# Surrogate-model predictions for known or invented materials (not simulated directly)

Calculations on a neutral Se vacancy in Pb5Se4 (space group I4/m) (Se-rich) with ML-r2SCAN meta-GGA yield a formation energy E_f of 2.1 eV.

With ML-r2SCAN meta-GGA, we obtain for a neutral Zr-site vacancy in bismuth zirconium oxide Bi₂Zr₅O₁₃ (space group #2) (zirconium-rich environment) a formation energy E_f of 13.0 eV.

Calculations on a neutral Si-site vacancy in NiSiO₄ (space group #63) (silicon-rich environment) with ML-r2SCAN+U yield a formation energy E_f of 11.8 eV.

With ML-r2SCAN meta-GGA, we obtain for a neutral Ni vacancy in Ni2IrS4 (space group Imma) (Ni-rich) a formation energy E_f of 1.7 eV.